{"compound": "CdTe4Zn3", "space_group": "P-43m", "system": "neutral tellurium-site vacancy, in the tellurium-rich limit", "method": "ML-r²SCAN+rVV10", "formation energy [eV]": 3.1}
{"compound": "CGa2Ti6", "space_group": "P4/mmm", "system": "neutral gallium-site vacancy, in the gallium-rich limit", "method": "ML-r²SCAN", "formation energy [eV]": 3.7}
{"compound": "Bi4V2O11", "space_group": "C2", "system": "neutral O vacancy, O-rich", "method": "ML-r²SCAN", "formation energy [eV]": 3.4}
{"compound": "Ba2Nb15Se32", "space_group": "R-3", "system": "neutral barium-site vacancy, in the barium-rich limit", "method": "ML-r²SCAN", "formation energy [eV]": 5.0}
{"compound": "Li2CrO4 (dilithium chromate)", "space_group": "Fd-3m", "system": "neutral oxygen-site vacancy, in the oxygen-rich limit", "method": "ML-r²SCAN", "formation energy [eV]": 3.4}
{"compound": "GaNi7", "space_group": "Fm-3m", "system": "neutral gallium-site vacancy, in the gallium-rich limit", "method": "ML-r²SCAN", "formation energy [eV]": 2.7}
{"compound": "AgAsNa2", "space_group": "Cmcm", "system": "neutral silver-site vacancy, in the silver-rich limit", "method": "ML-r²SCAN+rVV10", "formation energy [eV]": 1.3}
{"compound": "ScTi2PN", "space_group": "I4/mcm", "system": "neutral N vacancy, N-rich", "method": "ML-r²SCAN", "formation energy [eV]": 4.4}
{"compound": "Sr3PtSeS3", "space_group": "R3m", "system": "neutral S vacancy, S-rich", "method": "ML-r²SCAN", "formation energy [eV]": 2.8}
{"compound": "AgS3SrY", "space_group": "Cmcm", "system": "neutral silver-site vacancy, in the silver-rich limit", "method": "ML-r²SCAN", "formation energy [eV]": 0.9}
{"compound": "KLiMgTe2", "space_group": "I-4m2", "system": "neutral tellurium-site vacancy, in the tellurium-rich limit", "method": "ML-r²SCAN+rVV10", "formation energy [eV]": 3.8}
{"compound": "PbSiO3", "space_group": "I4/m", "system": "neutral Si vacancy, Si-rich", "method": "ML-r²SCAN", "formation energy [eV]": 11.9}
{"compound": "BeLu3N", "space_group": "Pnma", "system": "neutral nitrogen-site vacancy, in the nitrogen-rich limit", "method": "ML-r²SCAN", "formation energy [eV]": 4.6}
{"compound": "HfN3O2PSi", "space_group": "P2_1/c", "system": "neutral oxygen-site vacancy, in the oxygen-rich limit", "method": "ML-r²SCAN", "formation energy [eV]": 5.4}
{"compound": "La2O4Zn", "space_group": "Cmce", "system": "neutral zinc-site vacancy, in the zinc-rich limit", "method": "ML-r²SCAN+U", "formation energy [eV]": 3.7}
{"compound": "HfK2O3", "space_group": "Cmcm", "system": "neutral oxygen-site vacancy, in the oxygen-rich limit", "method": "ML-r²SCAN", "formation energy [eV]": 6.4}
{"compound": "Au2BiSi3", "space_group": "Cmcm", "system": "neutral gold-site vacancy, in the gold-rich limit", "method": "ML-r²SCAN", "formation energy [eV]": 1.1}
{"compound": "Cr7O32OsPb8", "space_group": "P1", "system": "neutral oxygen-site vacancy, in the oxygen-rich limit", "method": "ML-r²SCAN", "formation energy [eV]": 1.6}
{"compound": "ZnIn2O4 (zinc indate)", "space_group": "Pnma", "system": "neutral oxygen-site vacancy, in the oxygen-rich limit", "method": "ML-r²SCAN", "formation energy [eV]": 3.9}
{"compound": "AuGePd", "space_group": "P-62m", "system": "neutral palladium-site vacancy, in the palladium-rich limit", "method": "ML-r²SCAN", "formation energy [eV]": 0.9}
{"compound": "AlNaTe2", "space_group": "P3_121", "system": "neutral sodium-site vacancy, in the sodium-rich limit", "method": "ML-r²SCAN+rVV10", "formation energy [eV]": 2.6}
{"compound": "CaGa12O19", "space_group": "P6_3/mmc", "system": "neutral calcium-site vacancy, in the calcium-rich limit", "method": "ML-r²SCAN", "formation energy [eV]": 9.9}
{"compound": "GeLi3Te3", "space_group": "P1", "system": "neutral lithium-site vacancy, in the lithium-rich limit", "method": "ML-r²SCAN+rVV10", "formation energy [eV]": 2.5}
{"compound": "B5C2K2N3", "space_group": "C2/c", "system": "neutral nitrogen-site vacancy, in the nitrogen-rich limit", "method": "ML-r²SCAN", "formation energy [eV]": 7.0}